Output of a DFT surrogate for possibly hypothetical materials (not simulated directly):

When amorphous Si0.5Sc0.3Nb0.2OxNy (N/(N+O) = 0.23) is calculated with ML-DFT-r2SCAN (remark: a learned potential made the glass), the ΔE_form is -2.62 eV atom⁻¹.
When CaSc3Cu8(01-11) (space group #156) is calculated with ML-DFT-r2SCAN, the work function Φ is 3.34 eV.
When Mg5Pd2In5 (space group #12) is calculated with ML-DFT-r2SCAN, the Drude plasma energy ħΩ_p is 5.79 eV.
When amorphous Ti36Al35Ta17Si12 oxide is calculated with ML-DFT-r2SCAN (remark: a learned potential made the glass), the ΔE_form is -2.99 eV atom⁻¹.
When LiMg2Cd2In5S12 (space group #156) is calculated with ML-r2SCAN+rVV10, the estimated E_gap is 1.02 eV.
When Mo_As in MgAs2O6 (space group #162) is calculated with ML-DD-RSH-CAM (remark: further charges may be stable), the (0/-) charge transition level above the VBM is 5.38 eV.
We ran ML-r2SCAN+rVV10 on the 1L bismuth telluride/zirconium carbide (100) interface and found that its unrelaxed W_sep is 0.51 J/m2.
We ran ML-DFT-r2SCAN on SrLa2Cu6(20-21) (space group #191) and found that its work function Φ is 3.01 eV.
When SrTi3Fe4Ge3O19 (space group #188) is calculated with ML-DFT-r2SCAN, the m_h* is 6.0 m0.
We ran ML-DFT-r2SCAN on W2Ni3Si Laves phase and found that its intrinsic resistivity at 300 K is 48 μΩ cm.
We ran ML-PBEsol+U on Zr3V3PbO14 (space group I41md) (remark: without LO-TO splitting) and found that its ω_max(Γ) is 888 cm^-1.
We ran ML-r2SCAN+U on Sr3HfV2O9(221) (space group #5) (from the bulk band edges) and found that its VBM depth below vacuum is 4.97 eV.
When EuCaAsF (space group #3) is calculated with ML-DFT-r2SCAN, the electron effective mass m* is 0.56 m0.
When vanadium aluminum carbide (0001) (P63/mmc)/boron subarsenide (0001) (R-3m) is calculated with ML-r2SCAN+rVV10 (remark: this method failed a lab check), the work of separation is 5.06 J/m2.
When amorphous Zn65W29Te6 oxide is calculated with ML-r2SCAN with HSE06's shift (remark: a learned potential made the glass; this method failed a lab check), the estimated E_g (Tauc) is 3.91 eV.
We ran ML-HSE06+D3 on C15H17NO2 (space group #11) and found that its estimated E_gap is 4.03 eV.
We ran ML-r2SCAN with HSE06 band edges on a Ta2AlC/silicon (001) Schottky contact, with segregated In (remark: this method failed a lab check) and found that its electron barrier height is 0.34 eV.
We ran ML-DFT-r2SCAN on YPtGe (space group #62) and found that its Drude plasma energy ħΩ_p is 4.06 eV.
We ran ML-HSE06 with spin–orbit coupling on the GaAs1−xPx (x = 0.625)/GaAs1−xPx (x = 0.3125) interface, (001) orientation, at the in-plane lattice constant of InP (remark: this method failed a lab check) and found that its hole barrier from GaAs0.375P0.625 into GaAs0.6875P0.3125 is -0.06 eV.
When gold (111) (Fm-3m)/aluminum (100) (Fm-3m), lattice match 2 is calculated with ML-r2SCAN+rVV10 (remark: this method failed a lab check), the work of separation is 2.79 J/m2.
When CaScC (space group #65) is calculated with ML-r2SCAN+rVV10, the Drude plasma energy ħΩ_p is 2.58 eV.
When amorphous SiO2-Ta2O5-La2O3 (26.1 mol% Ta2O5 and 4.6 mol% La2O3, balance SiO2) is calculated with an ML model of a learned potential, the ρ_mass is 4.45 g/cc.
When Fm-3m Pb(111) on Cmm2 V2MoO8(010) is calculated with ML-r2SCAN+rVV10 with HSE06 band edges (remark: this method failed a lab check), the electron barrier height is -0.03 eV.
We ran ML-DFT-r2SCAN on Cu8Sb (space group #139) and found that its bulk modulus is 142 GPa.